A fitted model's guesses for materials that may not exist

Calculations on BaSrCa2Te4 in Imma with ML-HSE06 hybrid DFT yield a birefringence of 0.006. Calculations on CaTlZn2F7 in P-31m, No. 162 with ML-r2SCAN+U and HSE06 yield a birefringence of 0.013.